# Predictions of a model fitted to DFT for real and hypothetical materials

ML-r2SCAN gives La3AgSnSe7 in P63 (remark: without LO-TO splitting) a top optical phonon of 260 cm⁻¹.
ML-r2SCAN gives monoclinic NiAg₃Pd₂Ru₂Au in #12 a predicted band gap of 0.00 eV.
ML-r2SCAN+rVV10 with HSE06 band edges predicts that the fcc Cu (111)/trigonal BaMg₂Bi₂ (0001) interface (remark: this method failed a lab check) has an electron barrier of 0.27 eV.
ML-RPBE gives the (112) facet of tetragonal HfPdGe in #139 an adsorption energy of H by RPBE of -0.29 eV.